Estimated by a model fitted to DFT

crystal; theory; remark; work of separation [J m-2]
ThN (100) on a Co2FeSi (100) substrate; estimated r2SCAN+rVV10; -; 3.3
Ba(110) on PdSi(111) (MnP structure); estimated r2SCAN+rVV10; this method has passed no lab check, and failed one on pairs that react; 2.1
Cu3Sn (100) on a SrAg5 (11-21) substrate; estimated r2SCAN+rVV10; -; 2
AuSn (10-11) on a PbF2 (110) substrate; estimated r2SCAN+rVV10; this method failed a lab check: work of separation; 0.5
YSe (100) on a ZnIn2Te4 (100) substrate; estimated r2SCAN+rVV10; this method failed a lab check: work of separation; 0.7
LiBr (110) on a Dy2O3 (110) substrate; estimated r2SCAN+rVV10; -; 1
K2S3 (100) on a cubic C (110) substrate; estimated r2SCAN+rVV10; -; 1.2
P4/mmm CuAu(001) on P213 RuSi(100); estimated r2SCAN+rVV10; this method failed a lab check: work of separation; 3.5
orthorhombic perovskite-structured LaInO3 (010) covered by RuAl (110); estimated r2SCAN+rVV10; this method failed a lab check: a work of adhesion's change between two substrates; 2.5
Ti3B4 (001) on a Lu2Ti2O7 (100) substrate; estimated r2SCAN+rVV10; this method failed a lab check: work of separation; 1.7
NaBr (110) on a LaScO3 (001) substrate; estimated r2SCAN+rVV10; -; 1
Ta5B6 (010) on a Mo5Si3 (101) substrate; estimated r2SCAN+rVV10; -; 5.5
Fm-3m La(100) on P6222 TaGe2(10-11); estimated r2SCAN+rVV10; -; 3.1
BaBiO3 (111) on a Cu2CdSiTe4 (110) substrate; estimated r2SCAN+rVV10; -; 0.8
ε-GaSe (0001) on a Rb2CaH4 (001) substrate; estimated r2SCAN+rVV10; -; 0.2
LaPb3 (100) on an Al (111) substrate; estimated r2SCAN+rVV10; -; 1.5
Pm-3m ScPd3(110) on Fm-3m HgF2(100); estimated r2SCAN+rVV10; this method failed a lab check: work of separation; 4
Cmcm YGe(001) on Fm-3m GeTe(100); estimated r2SCAN+rVV10; this method failed a lab check: work of separation; 1.2
P4/mmm CuAu(001) on Pmmm KAuO2(010); estimated r2SCAN+rVV10; this method failed a lab check: work of separation; 0.3
Fd-3m YIr2(110) on P21/c Bi2O3(10-1); estimated r2SCAN+rVV10; this method failed a lab check: work of separation; 1.7
YCu5 (10-10) on a BaMg2Sb2 (0001) substrate; estimated r2SCAN+rVV10; this method failed a lab check: work of separation; 1.5
HfS2 (0001) on a BaGeO3 (001) substrate; estimated r2SCAN+rVV10; -; 0.3
TbMg (110) on a Nb3Au (110) substrate; estimated r2SCAN+rVV10; -; 3.1
ZrH2 (101) on a Ca (111) substrate; estimated r2SCAN+rVV10; -; 1.3
CrSb (0001) on a fcc Co (111) substrate; estimated r2SCAN+rVV10; -; 3.5
Ta(110) on TiB(210) (FeB structure); estimated r2SCAN+rVV10; this method has passed no lab check, and failed one on pairs that react; 4.7
bcc W (110) on a CdSnAs2 (101) substrate; estimated r2SCAN+rVV10; this method failed a lab check: work of separation; 2.4
Cs (100) on a RuAl (100) substrate; estimated r2SCAN+rVV10; -; 1.4
ScSe (100) on a Ta2GaC (0001) substrate; estimated r2SCAN+rVV10; -; 2.3
VN (100) on a TaN (10-10) [P-6m2] substrate; estimated r2SCAN+rVV10; -; 3.2
Pr (0001) on a Ti3Al (0001) substrate; estimated r2SCAN+rVV10; -; 2.7
Ta2Ni (211) on a Li2Se (110) substrate; estimated r2SCAN+rVV10; this method failed a lab check: work of separation; 1.4